ML estimates for materials that may not exist (not first-principles results)

Ir2Mo5Mn [Cmmm] by ML-r²SCAN -> ω_p 4.4 eV
FeZr5Sb2 [I4/mcm] by ML-r²SCAN -> ω_p 2.4 eV
CuPdBaGe [R3m] by ML-r²SCAN -> ω_p 4.8 eV
Rh4Pd12Ir2Ag3 [I-4] by ML-r²SCAN -> ω_p 3.5 eV
V4BC2 [R-3m] by ML-r²SCAN -> ω_p 3.7 eV
RuCrTiSc [R-3m] by ML-r²SCAN -> ω_p 2.4 eV
Zn3AsTe2 [Cc] by ML-r²SCAN -> ω_p 3.0 eV
PdAl [Pm-3m] by ML-r²SCAN -> ω_p 8.3 eV
SnAg5Ge [P4/mmm] by ML-r²SCAN -> ω_p 6.8 eV
Al8Mn4Eu [I4/mmm] by ML-r²SCAN -> ω_p 2.6 eV
Pd4RuTi5 [C2/m] by ML-r²SCAN -> ω_p 3.0 eV
GaAu8Ag4 [Pmm2] by ML-r²SCAN -> ω_p 6.3 eV
Sn4Cu2Hf [P21/m] by ML-r²SCAN -> ω_p 3.6 eV
Lu8Te [P-62m] by ML-r²SCAN -> plasma energy ħω_p (r2SCAN) 2.2 eV
Ca2MgCu6 [R-3m] by ML-r2SCAN, from the Fermi surface -> ⟨ħω_p⟩ 5.3 eV
Bi4Rh4Ca3 [I-43m] by ML-r2SCAN+rVV10 -> ω_p 2.0 eV
ordered Hf1.5Zr0.5Fe3Ge [Fmmm] by ML-r²SCAN -> ω_p 2.2 eV
GaTe3 [C2/m] by ML-r²SCAN -> ω_p 5.1 eV
Nb8Ru2Mo [C2/m] by ML-r²SCAN -> ω_p 5.0 eV
Mn9Hf10Si3C8N5 [P-43m] by ML-r²SCAN -> ω_p 1.6 eV
Au7AgGaIn4Sc3 [P-3m1] by ML-r²SCAN -> ω_p 4.6 eV
Sn2Ga34Zn3Ta5 [R3m] by ML-r²SCAN -> ω_p 3.3 eV
PtRuCoCrY3 [I-4m2] by ML-r²SCAN -> ω_p 2.8 eV
TiRh2Ni [P4/mmm] by ML-r²SCAN -> ω_p 4.9 eV